A machine-learned model estimated all of the following values to approximate the stated functional; they are not calculations or measurements. Some random noise has been added.

The predicted total cluster binding energy for the vacancy-dopant cluster Al2Mg2V in Si (Fd-3m) (remark: all defects neutral), using estimated HSE06, is about 5.84 eV.
The estimated HSE06 prediction for the defect-pair binding energy of the nearest-neighbour pair of Co occupying one Ge site and Bi occupying one Ge site in Ge (Fd-3m) (remark: all defects neutral) is about 1.45 eV.
Our estimated HSE06 estimate of the defect-pair binding energy (all species neutral, positive for attraction) for SiGe, ordered as zinc blende (the real alloy is random) with the Al-on-Si substitution sitting right next to an interstitial Sc atom is 1.6 eV.
The value we adopt for the estimated HSE06 defect-pair binding energy of one O atom in place of a host Ge atom in the first coordination shell of a single Pd atom replacing Ge in SiGe, ordered as zinc blende (the real alloy is random) (remark: all defects neutral) is 1.02 eV.
Based on estimated HSE06, the binding energy (separated minus paired, all defects neutral) for the Be-on-Ge substitution and Sb at a site normally held by Si on neighbouring sites in SiGe is estimated at 1.7 eV.
Method: estimated HSE06; property: pairing energy (isolated neutral defects minus neutral pair, positive if bound); structure: the nearest-neighbour configuration of substitutional Si on the Ge site and a single Pd interstitial in germanium; value: 0.2 eV.
Applied to a single Cl interstitial immediately neighbouring Pd at a site normally held by Si in Si (Fd-3m), estimated HSE06 gives the defect-pair binding energy (all species neutral, positive for attraction) as about 1.77 eV.
The neutral binding energy (referenced to the two isolated neutral defects, positive if pairing is favoured) for the 1NN complex of an extra Co atom between lattice sites with one Pd atom in place of a host Si atom in Si (Fd-3m), according to estimated HSE06, is 1.5 eV.
Turning to a single Be2MgV defect in germanium, the estimated HSE06 total binding energy (energy released on assembling the neutral cluster from isolated neutral defects) amounts to 2.8 eV.
For reference, the estimated HSE06 neutral-state binding energy for a single Cu atom replacing Si immediately neighbouring substitutional Na on the Ge site in SiGe, ordered as zinc blende (the real alloy is random) is 1.8 eV.
We report the estimated HSE06 pairing energy (isolated neutral defects minus neutral pair, positive if bound) for the nearest-neighbour pair of Mg occupying one Si site and S on the Si sublattice in SiGe, ordered as zinc blende (the real alloy is random) as 1.6 eV.
In estimated HSE06, the stepwise interstitial binding energy associated with interstitial Li held at a vacancy whose nearest neighbours include four As in germanium (remark: all defects neutral) is about 1.72 eV.
For a pair of adjacent defects in germanium comprising a single C interstitial and Ba substituting for Ge, estimated HSE06 gives the pair stabilization energy (energy saved by combining two neutral defects into a neutral complex) as about 1.5 eV.
Method: estimated HSE06; property: binding energy (cost of moving the two defects far apart, all species neutral); structure: a pair of adjacent defects in SiGe, ordered as zinc blende (the real alloy is random) comprising one La atom in place of a host Ge atom and Fe substituting for Ge; value: about 1.4 eV.
The predicted incremental interstitial binding energy for a single Be4V defect in silicon with interstitial Na attached (remark: all defects neutral), using estimated HSE06, is 3.3 eV.
We consider the first-neighbour pair formed by the F interstitial and Cr substituting for Si in Si (Fd-3m), for which the estimated HSE06 binding energy (drop in energy from two distant neutral defects to one neutral pair) is about 1.00 eV.
According to estimated HSE06, the trap binding energy (last interstitial only, all species neutral, positive if trapped) for a single Mn interstitial added to the Sb2V complex in silicon equals about 2.25 eV.
